GdB6 on 6H-SiC(000-1) | ML-r2SCAN with HSE06 band edges (remark: this method failed a lab check; 4f levels left out) | n-SBH 2.57 eV
Pm-3m LaZn(100) on a Pnna GeAsSe(001) substrate | ML-r2SCAN+rVV10 with HSE06 band edges (remark: this method failed a lab check) | n-SBH 1.22 eV
Gd6ZrNi7Rh2O21 (Cm, No. 8) | ML-r2SCAN+U | formation energy -2.41 eV atom⁻¹
amorphous Si47Ti46Tb7 oxynitride with 33% N | ML-r²SCAN (remark: a learned potential made the glass) | formation energy E_f -2.32 eV atom⁻¹
nickel indium germanide (NiInGe) (I4_1/acd, No. 142), (101) face | ML-r²SCAN | surface formation energy 0.89 J m-2
a-(ZnO)0.837(In2O3)0.105(Y2O3)0.058 | ML-r²SCAN (remark: a learned potential made the glass) | static k value 14.0
Zr3TaCo8 intermetallic (R3m, No. 160), (11-20) face | ML-r²SCAN | surface formation energy 2.51 J m-2
a-(TiO2)0.717(MgO)0.196(Ga2O3)0.087 | ML-r2SCAN+rVV10 (remark: a learned potential made the glass) | E 122 GPa
PbHfO3/KNbO3 heterojunction, strained to SrSnO3 (001) | an ML model of a dielectric-dependent hybrid + spin-orbit coupling (remark: this method failed a lab check) | hole barrier from PbHfO3 into KNbO3 0.68 eV
TlAl3(BO3)4 (R32), (10-14) surface, from the bulk band edges | ML-HSE06 | E_vac − E_VBM 8.57 eV
Y4Sb3S (P2/c) | ML-r2SCAN+rVV10, from the Fermi surface | mean plasma frequency 3.37 eV
barium nickel indium fluoride (BaNiInF7) (Cc, No. 9) | ML-HSE06 | optical permittivity ε_opt 2.35